Machine-learning estimates, not calculations

[ML-estimated HSE] monoclinic HfO2 (P21/c, monoclinic), defect pair of a vanadium interstitial and an oxygen vacancy defect: binding energy (positive if they attract) (between neutral defects) = 1.31 eV
[surrogate HSE] 3C-CSi (F-43m, cubic), sulfur-beryllium pair (S_Si–Be_Si) (remark: shallow levels aren't counted): transition level above valence band (+1/0) = 0.37 eV